According to ML-r²SCAN+rVV10, orthorhombic BeHg2Se2S [Cmc21, orthorhombic] has a static dielectric constant of 17.1.
At the ML-r2SCAN level, Cs2Sc4O7 [Pmm2] shows a formation energy of -3.29 eV/atom.
At the ML-r2SCAN level, SiO2 with a Pd3Ag metal gate (remark: a learned potential made the glass; this method failed a lab check) shows an effective work function of 4.46 eV.
According to ML-r²SCAN+rVV10 with HSE06 band edges, a selenium substitutional on tellurium (Se_{Te}) in monoclinic CdFe2Bi4Te9S [P21, monoclinic] (growth conditions giving the lowest defect formation energy) (remark: further charges may be stable) has a formation energy with Fermi level in mid gap of 0.11 eV.
According to ML-r²SCAN+rVV10, Co2MnSi(110) covered by VN(100) (remark: this method failed a lab check) has a work of separation of 2.47 J/m².
At the ML-r²SCAN+rVV10 level, the (110) surface plane of cubic Pb3CdO (lead cadmium oxide) [Pm-3m, cubic] shows a work function of 3.73 eV.
At the ML-optB86b-vdW level, trigonal CaCdSe2 (calcium cadmium selenide) [P3m1, trigonal] shows an estimated band gap of 1.19 eV.
According to ML-r2SCAN, the (131) surface plane of orthorhombic LaCoSi2 (lanthanum cobalt silicide) [Cmcm, orthorhombic] has a work function of 3.60 eV.
According to ML-r2SCAN, tetragonal La2Y4Ti3O2 (lanthanum yttrium titanium oxide) [I4/mmm, tetragonal] has a plasma frequency of 2.14 eV.
At the ML-r2SCAN level, trigonal CaNbSbO6 [P-31c, trigonal] (300 K) shows an isotopically pure lattice thermal conductivity of 5.7 W/(m K).
At the ML-r²SCAN+rVV10 with HSE06 band edges level, Pm-3m BaNbO3(110) on Fm-3m Cs2ZrCl6(100) (remark: this method failed a lab check) shows an electron barrier of 0.37 eV.
According to ML-r2SCAN, the (10-1) surface plane of monoclinic Ca3Sn2As4 (calcium tin arsenide) [P21/c, monoclinic] (from the bulk band edges) has an ionization potential of 4.21 eV.
At the ML-r2SCAN level, hexagonal Ba12Cl5F19 [P-62m, hexagonal] shows a bulk modulus of 51.8 GPa.
According to ML-HSE06, KHCl2 [P-1] has an estimated band gap of 6.93 eV.
At the ML-HSE06 level, orthorhombic sodium orthotantalate(010) [Pmn21, orthorhombic] (from the bulk band edges) shows an ionization potential of 6.28 eV.
According to ML-r2SCAN, amorphous germanium-silicon-tellurium-selenium (10 at.% Ge, 25 at.% Si, 24 at.% Te and 41 at.% Se) (remark: a learned potential made the glass) has a static dielectric constant of 8.5.